Q: What does ML-r2SCAN+rVV10 with HSE06 band edges give for P63/mmc PtSn(10-10) on Pnma CaZrO3(010), fit 4 (remark: this method failed a lab check)?
A: The φBn is 1.93 eV.

Q: What does ML-r2SCAN+rVV10 with HSE06 band edges give for Fddd TiGe2(111) on R3c BaB2O4(11-20) (remark: this method failed a lab check)?
A: The φBn is 2.90 eV.

Task: estimate the ML-r2SCAN+rVV10 with HSE06 band edges result for a film of R-3 Pd20Te7 (01-12) on Ia-3 Lu2O3 (110) (remark: this method failed a lab check).
Answer: φBn 2.86 eV

Q: What does ML-r2SCAN+rVV10 with HSE06 band edges give for a film of Pm-3m Ti3AlN (100) on Cm InGa3N4 (010) [wurtzite (11-20)] (remark: this method failed a lab check)?
A: The φBn is 0.11 eV.

Task: estimate the ML-r2SCAN+rVV10 with HSE06 band edges result for a film of Cmcm CaAg (010) on Fm-3m K2Te (111) (remark: this method failed a lab check).
Answer: φBn 0.04 eV

Task: estimate the ML-r2SCAN+rVV10 with HSE06 band edges result for a film of P42/n Nb3Si (100) on I-42m Cu2HgSiTe4 (001) (remark: this method failed a lab check).
Answer: φBn 0.45 eV

Q: What does ML-r2SCAN+rVV10 with HSE06 band edges give for a film of Fd-3m YPt2 (110) on I4/mmm OsAl2 (001) (remark: this method failed a lab check)?
A: The φBn is 0.57 eV.

Task: estimate the ML-r2SCAN+rVV10 with HSE06 band edges result for Fm-3m Pt(111) on Fm-3m MgO(100) (remark: this method failed a lab check).
Answer: φBn 4.32 eV

Q: What does ML-r2SCAN+rVV10 with HSE06 band edges give for a film of Pm-3n V3Sb (110) on Fd-3m Si (111) (remark: this method failed a lab check)?
A: The φBn is 0.38 eV.

Q: What does ML-r2SCAN+rVV10 with HSE06 band edges give for a film of P-62m Pd2Si (0001) on I41/amd Mg2NF (001) (remark: this method failed a lab check)?
A: The φBn is 1.79 eV.

Q: What does ML-r2SCAN+rVV10 with HSE06 band edges give for a film of Fm-3m Co2MnGe (100) on P4/nmm PrOCl (001) (remark: this method failed a lab check; 4f levels left out)?
A: The φBn is 1.85 eV.

Task: estimate the ML-r2SCAN+rVV10 with HSE06 band edges result for a film of Im-3m Mo (111) on P63/mmc InSe (0001) (remark: this method failed a lab check).
Answer: φBn 0.55 eV